Machine-learning estimates:

formula, space group, system, theory, result
ReAl2, P6222, (11-21) surface, ML-r2SCAN, E_ads of H2O (r2SCAN) -0.79 eV
Mg3Pt, P63/mmc, -, ML-r2SCAN, modulus of elasticity in shear 26.2 GPa
"amorphous Te–Sc–Ta–O (26.1 at.% Te, 7.2 at.% Sc, 1 at.% Ta and 65.6 at.% O)", -, -, an ML model of a learned potential, mass density 4.59 g/cm³
Rb4SnGeTe6, P1, -, ML-r2SCAN+rVV10, conduction-band effective mass 1.18 m_e